Estimates for ideal, clean interfaces

compound	theory	remark	result
Pnma SrSnO3(010) on Pm-3m SrTiO3(110)	surrogate r2SCAN+rVV10	-	ideal work of separation (W<sub>sep</sub>) 1.51 J/m2
Na(100) on a Ni<sub>2</sub>In<sub>3</sub>(10-10) substrate	surrogate r2SCAN+rVV10	-	ideal work of separation (W<sub>sep</sub>) 1.39 J/m2
NbRu(110) on a Pd(110) substrate	surrogate r2SCAN+rVV10	-	ideal work of separation (W<sub>sep</sub>) 4.74 J/m2
K(110)/rock salt-type NaF(110) stack	surrogate r2SCAN+rVV10	this method failed a lab check: a work of adhesion's change between two substrates	separation work 0.44 J/m2
Pm-3m Fe4N(111) on R-3 La4Ti3O12(01-12)	surrogate r2SCAN+rVV10	this method failed a lab check: work of separation	ideal work of separation (W<sub>sep</sub>) 1.61 J/m2
LiC(011) on a cubic ZnS(100) substrate	surrogate r2SCAN+rVV10	-	ideal work of separation (W<sub>sep</sub>) 0.84 J/m2
TiSi<sub>2</sub>(111) (Fddd) on an YbSi<sub>2</sub>(10-11) substrate	surrogate r2SCAN+rVV10	-	ideal work of separation (W<sub>sep</sub>) 1.65 J/m2
ScSi(010) on a hexagonal YSi<sub>2</sub>(11-20) substrate	surrogate r2SCAN+rVV10	-	ideal work of separation (W<sub>sep</sub>) 1.94 J/m2
Ru(10-10) on a RuAl<sub>2</sub>(111) substrate	surrogate r2SCAN+rVV10	this method failed a lab check: work of separation	ideal work of separation (W<sub>sep</sub>) 4.04 J/m2
I41/amd Mo2N(001) on Fd-3m LaMg2(100)	surrogate r2SCAN+rVV10	-	ideal work of separation (W<sub>sep</sub>) 2.76 J/m2
Pm-3m TiIr3(100) on F-43m LiAlSi(100)	surrogate r2SCAN+rVV10	this method failed a lab check: work of separation	ideal work of separation (W<sub>sep</sub>) 4.94 J/m2
Ag(111) on a GaF<sub>3</sub>(01-12) substrate	surrogate r2SCAN+rVV10	this method failed a lab check: work of separation	ideal work of separation (W<sub>sep</sub>) 0.55 J/m2